At the ML-r²SCAN level, Ta4Zn in Immm shows a bulk over shear modulus of 3.3.
At the ML-r²SCAN level, Pd2VRu in P4/mmm shows a net magnetic moment of 0.00 μB per atom.
According to ML-r²SCAN, Ca6FeAs5 in P63/mcm has a largest spin moment within a sphere of 3.1 μB.
According to ML-r²SCAN, Be3AlCrRh in Cmc21 has a formation energy with spin-orbit coupling of -0.3 eV/atom.
At the ML-HSEsol level, YAl3N4 in Pmn21 shows a net magnetic moment of 0.00 μB per atom.
According to ML-r²SCAN, the (100) facet of Be8BCl3F16 in P2 has a filled surface states above valence top of 0.37 eV.
At the ML-r²SCAN+rVV10 with HSE06 band edges level, P63mc AlN(10-10) on Fd-3m La2Zr2O7(110) shows a conduction offset (film less substrate) of 1.0 eV.
According to ML-r²SCAN, Pd5AuAs in P4/mmm has a reflectance (550 nm) of 55 %.